Pd(001) in contact with MnP-type NiGe(111); ML-r2SCAN+rVV10 (remark: this method failed a lab check); W_sep: 3.50 J m-2
Os(0001) in contact with scheelite-type SrMoO4(112); ML-r2SCAN+rVV10 (remark: this method failed a lab check); W_sep: 0.94 J m-2
Zr(0001) in contact with B-terminated aluminium diboride-type TiB2(0001); ML-r2SCAN+rVV10 (remark: this method failed a lab check); W_sep: 6.27 J m-2
Zn(0001) on MoB(110) (α-MoB structure); ML-r2SCAN+rVV10 (remark: this method failed a lab check); W_sep: 2.25 J m-2
Au(001) on LiF(110) (rock salt structure); ML-r2SCAN+rVV10 (remark: this method failed a lab check); W_sep: 0.51 J m-2
Pb(111) on Pt2Si(112) (ThH2 structure); ML-r2SCAN+rVV10 (remark: this method failed a lab check); W_sep: 1.73 J m-2
Bi(0001) in contact with ζ-Fe2N-type W2C(101); ML-r2SCAN+rVV10 (remark: this method failed a lab check); W_sep: 1.67 J m-2
Ir(001) on SrF2(110) (fluorite structure); ML-r2SCAN+rVV10 (remark: this method failed a lab check); W_sep: 0.61 J m-2
Ru(0001) in contact with Al-terminated 312 MAX-type Ti3AlC2(0001); ML-r2SCAN+rVV10 (remark: this method failed a lab check); W_sep: 4.61 J m-2
Ir(001) in contact with matlockite-type LaOBr(001); ML-r2SCAN+rVV10 (remark: this method failed a lab check); W_sep: 0.65 J m-2
Zn(0001) on LaScO3(010) (orthorhombic perovskite structure); ML-r2SCAN+rVV10 (remark: this method failed a lab check); W_sep: 1.25 J m-2
Ti(0001) in contact with ζ-Fe2N-type Mo2C(101); ML-r2SCAN+rVV10 (remark: this method failed a lab check); W_sep: 5.29 J m-2
V(110) in contact with rock salt-type TiC(001); ML-r2SCAN+rVV10 (remark: this method failed a lab check); W_sep: 4.19 J m-2
Pt(001) in contact with rhombohedral oxyfluoride-type YOF(0001); ML-r2SCAN+rVV10 (remark: this method failed a lab check); W_sep: 0.54 J m-2
Cd(0001) in contact with orthorhombic perovskite-type YAlO3(100); ML-r2SCAN+rVV10 (remark: this method failed a lab check); W_sep: 0.70 J m-2
Cu3Au(111) on La2SiO5(100) (X1 oxyorthosilicate structure); ML-r2SCAN+rVV10 (remark: this method failed a lab check); W_sep: 0.91 J m-2